According to ML-r²SCAN+rVV10, amorphous silicon-boron-hydrogen (22 at.% Si, 58 at.% B and 20 at.% H, mass density 1.640 g cm⁻³) (remark: a learned potential made the glass) has an energy of formation from the elements of 0.2 eV atom⁻¹.
At the ML-r²SCAN+rVV10 level, amorphous hafnium aluminum oxynitride (Al/(Hf+Al) = 0.16, N/(N+O) = 0.31) (remark: a learned potential made the glass) shows an energy of formation from the elements of -3.0 eV atom⁻¹.
At the ML-r²SCAN+rVV10 level, amorphous W38Hf37Ba25 oxynitride with 47% N (remark: a learned potential made the glass) shows an energy of formation from the elements of -2.2 eV atom⁻¹.
According to ML-r²SCAN+rVV10, amorphous zinc lanthanum boron silicon oxynitride (La/(Zn+La+B+Si) = 0.29, B/(Zn+La+B+Si) = 0.16, Si/(Zn+La+B+Si) = 0.11, N/(N+O) = 0.31) (remark: a learned potential made the glass) has an energy of formation from the elements of -2.1 eV atom⁻¹.
According to ML-r²SCAN+rVV10, amorphous silicon-boron-hydrogen (46 at.% Si, 28 at.% B and 26 at.% H, mass density 2.359 g cm⁻³) (remark: a learned potential made the glass) has an energy of formation from the elements of 0.2 eV atom⁻¹.
At the ML-r²SCAN+rVV10 level, amorphous Ge24Se69S7 (remark: a learned potential made the glass) shows an energy of formation from the elements of -0.1 eV atom⁻¹.
According to ML-r²SCAN+rVV10, amorphous silicon magnesium oxynitride (Mg/(Si+Mg) = 0.2, N/(N+O) = 0.25) (remark: a learned potential made the glass) has an energy of formation from the elements of -2.4 eV atom⁻¹.
At the ML-r²SCAN+rVV10 level, amorphous yttrium silicon oxynitride (Si/(Y+Si) = 0.48, N/(N+O) = 0.5) (remark: a learned potential made the glass) shows an energy of formation from the elements of -2.5 eV atom⁻¹.
According to ML-r²SCAN+rVV10, a-La₀.₈₄B₀.₁₆Ox (remark: a learned potential made the glass) has an energy of formation from the elements of -3.6 eV atom⁻¹.
At the ML-r²SCAN+rVV10 level, amorphous Al58Ba32In10 oxide (remark: a learned potential made the glass) shows an energy of formation from the elements of -3.1 eV atom⁻¹.
At the ML-r²SCAN+rVV10 level, amorphous silicon-boron-nitrogen-hydrogen (9 at.% Si, 52 at.% B, 24 at.% N and 15 at.% H, mass density 1.953 g cm⁻³) (remark: a learned potential made the glass) shows an energy of formation from the elements of -0.4 eV atom⁻¹.
According to ML-r²SCAN+rVV10, a-Hf₀.₈₅Sc₀.₁Si₀.₀₅O₁.₉₅ (remark: a learned potential made the glass) has an energy of formation from the elements of -3.7 eV atom⁻¹.